Estimates for ideal, clean interfaces

Q: What does ML-predicted r2SCAN+rVV10 give for Fddd TiSi2(111) on R-3m KPrTe2(10-14) (remark: this method failed a lab check: work of separation)?
A: The ideal work of separation (W_sep) is 0.7 J/m^2.

Q: What does ML-predicted r2SCAN+rVV10 give for the PbTiO3(100) (P4mm)/BaCu2S2(100) (Pnma) interface?
A: The ideal work of separation (W_sep) is 1.3 J/m^2.

Q: What does ML-predicted r2SCAN+rVV10 give for P63/mmc LiO(0001) on Pnma YScO3(110)?
A: The ideal work of separation (W_sep) is 1.4 J/m^2.

Q: What does ML-predicted r2SCAN+rVV10 give for I4/mmm TiAl3(001) on Pnma YCuS2(100) (remark: this method failed a lab check: work of separation)?
A: The ideal work of separation (W_sep) is 1.3 J/m^2.

Task: estimate the ML-predicted r2SCAN+rVV10 result for the GeAsSe(001) (Pnna)/Sr3SiO(010) (Pnma) interface.
Answer: ideal work of separation (W_sep) 0.8 J/m^2

Task: estimate the ML-predicted r2SCAN+rVV10 result for Cmcm ScGe(010) on I4/mmm In(101).
Answer: ideal work of separation (W_sep) 1.4 J/m^2

Task: estimate the ML-predicted r2SCAN+rVV10 result for Pm-3m CoGa(110) on Pnma Sb2Se3(100) (remark: this method failed a lab check: work of separation).
Answer: ideal work of separation (W_sep) 0.9 J/m^2

Task: estimate the ML-predicted r2SCAN+rVV10 result for the Cr3C2(001) (Pnma)/SrIn2P2(0001) (P6_3/mmc) interface (remark: this method failed a lab check: work of separation).
Answer: ideal work of separation (W_sep) 2.3 J/m^2

Q: What does ML-predicted r2SCAN+rVV10 give for Pm-3m TmAu(110) on Pm-3m Ti3AlN(110)?
A: The ideal work of separation (W_sep) is 3.1 J/m^2.

Q: What does ML-predicted r2SCAN+rVV10 give for the Cr3C(010) (Pnma)/Zr2Ni(110) (I4/mcm) interface?
A: The ideal work of separation (W_sep) is 5.1 J/m^2.

Task: estimate the ML-predicted r2SCAN+rVV10 result for the V5Si3(110) (I4/mcm)/CdTe(110) (F-43m) interface (remark: this method failed a lab check: work of separation).
Answer: ideal work of separation (W_sep) 2 J/m^2

Task: estimate the ML-predicted r2SCAN+rVV10 result for the Ba2Nb5O9(001) (P4/mmm)/NdCd(100) (Pm-3m) interface.
Answer: ideal work of separation (W_sep) 1.9 J/m^2

Task: estimate the ML-predicted r2SCAN+rVV10 result for the Zr3Al3C5(0001) (P6_3/mmc)/AlInAs2(112) (P-4m2) [zincblende (110)] interface (remark: this method failed a lab check: work of separation).
Answer: ideal work of separation (W_sep) 1.7 J/m^2

Task: estimate the ML-predicted r2SCAN+rVV10 result for the As2Te3(201) (C2/m)/CuGaTe2(110) (I-42d) interface.
Answer: ideal work of separation (W_sep) 0.3 J/m^2

Task: estimate the ML-predicted r2SCAN+rVV10 result for Pm-3m AuZn(110) on R-3m Sb(0001).
Answer: ideal work of separation (W_sep) 0.8 J/m^2

Task: estimate the ML-predicted r2SCAN+rVV10 result for the Ta2C(0001) (P-3m1)/SrMg2Sb2(0001) (P-3m1) interface (remark: this method failed a lab check: work of separation).
Answer: ideal work of separation (W_sep) 2.1 J/m^2